Surrogate-model predictions

compound & functional & remark & W$_{sep}$ [J m⁻²] \\
\hline
CaMoO$_{4}$ (001) (I4$_{1}$/a) deposited on HfO$_{2}$ (001) (Pbca) & ML-estimated r²SCAN+rVV10 & - & 1.57 \\
HfW$_{2}$ (111) (Fd-3m) deposited on BeF$_{2}$ (10-10) (P3$_{1}$21) & ML-estimated r²SCAN+rVV10 & this method failed a lab check: work of separation & 1.34 \\
Rb$_{2}$O (110) (Fm-3m) deposited on Li$_{3}$Sb (110) (Fm-3m) & ML-estimated r²SCAN+rVV10 & - & 1 \\
Hf$_{2}$S (10-12) (P6$_{3}$/mmc) deposited on NbP (001) (I4$_{1}$md) & ML-estimated r²SCAN+rVV10 & - & 4.52 \\
Ni (100) (Fm-3m) deposited on Zr$_{5}$Te$_{4}$ (110) (I4/m) & ML-estimated r²SCAN+rVV10 & - & 2.29 \\
Mg (10-11) (P6$_{3}$/mmc) deposited on Ni$_{3}$Se$_{2}$ (10-11) (R32) & ML-estimated r²SCAN+rVV10 & - & 1.38 \\
TaN (10-11) (P-6m2) deposited on PtGe (001) (Pnma) & ML-estimated r²SCAN+rVV10 & - & 3.57 \\
P6/mmm YbSi2(10-11) on I4/mmm Mn2Au(103) & ML-estimated r²SCAN+rVV10 & - & 2.23 \\
NbTe$_{4}$ (100) (P4/mcc) deposited on Ta$_{4}$N$_{5}$ (001) (I4/m) & ML-estimated r²SCAN+rVV10 & - & 1.14 \\
AlSb (110) (F-43m) deposited on BN (110) (F-43m) & ML-estimated r²SCAN+rVV10 & - & 0.53 \\
Hf$_{3}$Si$_{2}$ (100) (P4/mbm) deposited on NaTmS$_{2}$ (10-14) (R-3m) & ML-estimated r²SCAN+rVV10 & this method failed a lab check: work of separation & 1.67 \\
Cu (111) (Fm-3m) deposited on PdSb$_{2}$ (111) (Pa-3) & ML-estimated r²SCAN+rVV10 & - & 2.25 \\
LaS (100) (Fm-3m) deposited on YIr$_{2}$ (100) (Fd-3m) & ML-estimated r²SCAN+rVV10 & - & 2.08 \\
CdSe (0001)B (P6$_{3}$mc) deposited on PbS (111) (Fm-3m) & ML-estimated r²SCAN+rVV10 & - & 0.86 \\
I4/mcm Mo5Si3(110) on R3m NiS(11-20) & ML-estimated r²SCAN+rVV10 & - & 3.06 \\
Fm-3m Co(100) on Fd-3m LaRu2(100) & ML-estimated r²SCAN+rVV10 & - & 3.56 \\
Pnnm Ti2Se(010) on Cmcm BaCu4S3(010) & ML-estimated r²SCAN+rVV10 & this method failed a lab check: work of separation & 1.38 \\
Nb$_{3}$Te (110) (Pm-3n) deposited on MgTe (11-20) (P6$_{3}$mc) & ML-estimated r²SCAN+rVV10 & this method failed a lab check: work of separation & 1.78 \\
Nb$_{3}$Ge (100) (Pm-3n) deposited on Fe (100) (Im-3m) & ML-estimated r²SCAN+rVV10 & - & 3.71 \\
Hf$_{3}$Te$_{2}$ (001) (I4/mmm) deposited on ThP (100) (Fm-3m) & ML-estimated r²SCAN+rVV10 & - & 0.68 \\
P4/mmm PdHg(110) on P21/c As2S3(010) & ML-estimated r²SCAN+rVV10 & this method failed a lab check: work of separation & 0.64 \\
Pm-3m NbO(110) on Fddd Sc2S3(001) & ML-estimated r²SCAN+rVV10 & this method failed a lab check: work of separation & 1.59 \\
TaN (100) (Fm-3m) deposited on SrTa$_{2}$O$_{6}$ (100) (Pnma) & ML-estimated r²SCAN+rVV10 & this method failed a lab check: work of separation & 1.43 \\
Fm-3m DyH2(111) on Fm-3m ErSb(100) & ML-estimated r²SCAN+rVV10 & - & 1.34 \\